ML-r2SCAN+rVV10 predicts that the Ru(10-10)/ML PbI2 contact has a work per unit area to rigidly separate the interface of 1.03 J/m². ML-r2SCAN+rVV10 predicts that monolayer HfSe2 on Pt(110) has a work per unit area to rigidly separate the interface of 1.48 J/m². ML-r2SCAN+rVV10 gives the ZrN(100)/ML Sb2Te3 contact a work per unit area to rigidly separate the interface of 1.27 J/m². ML-r2SCAN+rVV10 gives the Cu(100)/ML BiOCl contact a work per unit area to rigidly separate the interface of 0.47 J/m². ML-r2SCAN+rVV10 predicts that the Sn(101)/ML ZrNCl contact has a work per unit area to rigidly separate the interface of 0.26 J/m². ML-r2SCAN+rVV10 predicts that the Ti(0001)/ML MoS2 contact has a work per unit area to rigidly separate the interface of 2.98 J/m². ML-r2SCAN+rVV10 predicts that the Pt(100)/ML InSe contact has a work per unit area to rigidly separate the interface of 1.39 J/m². ML-r2SCAN+rVV10 predicts that monolayer BiOBr on Pt(111) has a work per unit area to rigidly separate the interface of 0.48 J/m². ML-r2SCAN+rVV10 predicts that the NbN(100)/ML arsenene contact has a work per unit area to rigidly separate the interface of 1.36 J/m². ML-r2SCAN+rVV10 gives the Ru(0001)/ML WSSe (S side down) contact a work per unit area to rigidly separate the interface of 1.46 J/m². ML-r2SCAN+rVV10 gives the TaS2/ML ZrS2 contact a work per unit area to rigidly separate the interface of 0.26 J/m². ML-r2SCAN+rVV10 gives the NiAl(110)/ML SnO contact a work per unit area to rigidly separate the interface of 1.15 J/m². ML-r2SCAN+rVV10 predicts that the HfTe2/ML WSSe (Se side down) contact has a work per unit area to rigidly separate the interface of 0.27 J/m². ML-r2SCAN+rVV10 gives the Au(100)/ML PtTe2 contact a work per unit area to rigidly separate the interface of 1.06 J/m². ML-r2SCAN+rVV10 gives the VN(100)/ML PtS2 contact a work per unit area to rigidly separate the interface of 0.95 J/m². ML-r2SCAN+rVV10 gives the Cu(111)/ML WS2 contact a work per unit area to rigidly separate the interface of 0.83 J/m². ML-r2SCAN+rVV10 gives the Cu(100)/ML TiS3 contact a work per unit area to rigidly separate the interface of 1.55 J/m². ML-r2SCAN+rVV10 predicts that the ZrC(100)/ML GaSe contact has a work per unit area to rigidly separate the interface of 0.48 J/m². ML-r2SCAN+rVV10 predicts that monolayer ZrNCl on CoSi2(111) has a work per unit area to rigidly separate the interface of 0.27 J/m². ML-r2SCAN+rVV10 gives the Pt(111)/ML GeS contact a work per unit area to rigidly separate the interface of 2.30 J/m². ML-r2SCAN+rVV10 gives the Pt3Sn(111)/ML phosphorene contact a work per unit area to rigidly separate the interface of 2.09 J/m². ML-r2SCAN+rVV10 gives the Al(110)/ML GaS contact a work per unit area to rigidly separate the interface of 0.32 J/m². ML-r2SCAN+rVV10 predicts that the Ga(010)/ML Bi2Te3 contact has a work per unit area to rigidly separate the interface of 0.71 J/m². ML-r2SCAN+rVV10 predicts that the IrO2(110)/ML SnO contact has a work per unit area to rigidly separate the interface of 2.11 J/m².